Surrogate-model predictions

cubic TbAs(100) on orthorhombic PtGeSe(010) / ML-predicted r2SCAN+rVV10 (remark: this method failed a lab check: work of separation) / interface separation energy 1.06 J m-2
P63/mmc V2GaC(0001) on Pm-3n Mo3Ge(100) / ML-predicted r2SCAN+rVV10 / interface separation energy 4.94 J m-2
Fm-3m NaCl(110) on R-3m Ba3P2O8(0001) / ML-predicted r2SCAN+rVV10 / interface separation energy 0.36 J m-2
hexagonal PdTe(101̄0) on orthorhombic NiSb₂(110) / ML-predicted r2SCAN+rVV10 / interface separation energy 1.25 J m-2
R-3m PdCoO2(01-15) on Pbcn Mo2C(111) / ML-predicted r2SCAN+rVV10 / interface separation energy 3.98 J m-2
cubic Li₂Se(110) on cubic BaZrO₃(110) / ML-predicted r2SCAN+rVV10 / interface separation energy 1.21 J m-2
cubic Au(100) on hexagonal Ru(101̄0) / ML-predicted r2SCAN+rVV10 / interface separation energy 3.33 J m-2
orthorhombic Nb₂B₃(010) on tetragonal AgAlS₂(110) / ML-predicted r2SCAN+rVV10 (remark: this method failed a lab check: work of separation) / interface separation energy 2.18 J m-2
monoclinic BiScO₃(010) on tetragonal SnO₂(100) / ML-predicted r2SCAN+rVV10 / interface separation energy 1.94 J m-2
rhombohedral PdCoO₂(011̄5) on hexagonal CuI(0001)B / ML-predicted r2SCAN+rVV10 (remark: this method failed a lab check: work of separation) / interface separation energy 0.96 J m-2
monoclinic Bi₂In₄S₉(100) on tetragonal BaTiO₃(110) / ML-predicted r2SCAN+rVV10 / interface separation energy 0.77 J m-2
tetragonal V₃B₂(201) on cubic LiH(100) / ML-predicted r2SCAN+rVV10 (remark: this method failed a lab check: work of separation) / interface separation energy 1.55 J m-2
orthorhombic PtGe(101) on tetragonal CuInSe₂(110) / ML-predicted r2SCAN+rVV10 (remark: this method failed a lab check: work of separation) / interface separation energy 1.18 J m-2
HfO₂(100) [Pca2₁] on hexagonal MoTe₂(0001) / ML-predicted r2SCAN+rVV10 / interface separation energy 0.32 J m-2
Ca(111) on SrO(001) (rock salt structure) / ML-predicted r2SCAN+rVV10 (remark: this method failed a lab check: a work of adhesion's change between two substrates) / work of interfacial separation per unit area 0.78 J m-2
orthorhombic BaMgF₄(010) on orthorhombic CaSnO₃(100) / ML-predicted r2SCAN+rVV10 / interface separation energy 1.01 J m-2
tetragonal Hf₃Si₂(100) on orthorhombic CaBr₂(100) / ML-predicted r2SCAN+rVV10 (remark: this method failed a lab check: work of separation) / interface separation energy 0.96 J m-2
Ba(110) on BaF2(111) (fluorite structure) / ML-predicted r2SCAN+rVV10 (remark: this method failed a lab check: a work of adhesion's change between two substrates) / work of interfacial separation per unit area 0.44 J m-2
cubic Al(110) on cubic Mo₃Ga(111) / ML-predicted r2SCAN+rVV10 / interface separation energy 4.02 J m-2
hexagonal Tl(101̄0) on orthorhombic InI(001) / ML-predicted r2SCAN+rVV10 (remark: this method failed a lab check: work of separation) / interface separation energy 0.44 J m-2
hexagonal WC(112̄0) on cubic NiAl(110) / ML-predicted r2SCAN+rVV10 / interface separation energy 3.67 J m-2
cubic Ag(110) on cubic Rb₂S(110) / ML-predicted r2SCAN+rVV10 (remark: this method failed a lab check: work of separation) / interface separation energy 0.63 J m-2
hexagonal NbN(101̄0) on rhombohedral HgIn(112̄0) / ML-predicted r2SCAN+rVV10 / interface separation energy 0.95 J m-2
P63/mmc Ru(0001) on Pnma Sr2Ge(100) / ML-predicted r2SCAN+rVV10 (remark: this method failed a lab check: work of separation) / interface separation energy 1.46 J m-2